crystal, space group, theory, remark, result
Bi3Ti7Zr2As, "C2/m, No. 12", ML-r2SCAN meta-GGA, -, predicted band gap 0.0 eV
cadmium in rhodium at 800 K, -, ML-r2SCAN meta-GGA, -, free energy of grain boundary segregation -0.6 eV
AgRhCu2As2, "P-42m, No. 111", ML-r2SCAN+rVV10, -, shear modulus μ 24 GPa
Rh6FeMn, "P4/mmm, No. 123", ML-r2SCAN meta-GGA, -, Drude plasma frequency 4.9 eV
Bi7NiZr3, "Pnma, No. 62", ML-r2SCAN meta-GGA, -, ΔHf -0.3 eV per atom
"Pmc21 ScAlN2 (010) [wurtzite (10-10)] with a P63/mmc GaSe (0001) overlayer, lattice match 3", -, ML-r2SCAN+rVV10 with HSE06 band edges, -, barrier height for holes going from the film to the substrate -0.6 eV
Bi29Sn17Te49Se5 glass (at.%), -, ML-r2SCAN+rVV10, a learned potential made the glass, dens. 6.4 g/cc
ZnZr2Hf6, "P-62m, No. 189", ML-r2SCAN meta-GGA, -, ΔHf 0.0 eV per atom